Machine-learning estimates, not calculations

Formula, Symmetry, Case, Theory, Remark, Result
HfO2, Pca21, nearest-neighbour configuration of substitutional Si on the Hf site and P occupying one Hf site, ML-HSE06, shallow levels aren't counted, ε(+2/+1) above the valence band maximum 0.8 eV
alpha-Ge, -, As on the Ge sublattice in the first coordination shell of a single Cl interstitial, ML-estimated HSE06, shallow levels aren't counted, ε(+2/+1) above the valence band maximum 0.28 eV
α-quartz SiO2, -, nearest-neighbour pair of Cu on the Si sublattice and I occupying one O site, ML-predicted HSE06, shallow levels aren't counted, (-1/-2) level measured from the valence band maximum 5.06 eV
β-Ga2O3, -, complex of magnesium in place of one gallium atom and an Y_Ga substitution, ML-HSE06, shallow levels aren't counted, transition level above valence band (0/-1) 0.85 eV
zircon-type HfSiO4, -, vacancy on the Si sublattice and the Cu-on-Si substitution side by side, estimated HSE06, shallow levels aren't counted, location of ε(+1/0) above the valence band edge 0.58 eV
wurtzite AlN, -, Cd_Al-Zn_Al complex, ML-predicted HSE06, shallow levels aren't counted, +1/0 charge-state transition energy above the VBM 0.2 eV
monoclinic ZrO2, -, Ba on Zr's site next to Cl on O's site, estimated HSE06, shallow levels aren't counted, position of the +4/+3 level above the VBM 0.19 eV
4H-SiC, -, P on Si's site next to Ta on C's site, ML-HSE06, shallow levels aren't counted, (+2/+1) level measured from the valence band maximum 1.93 eV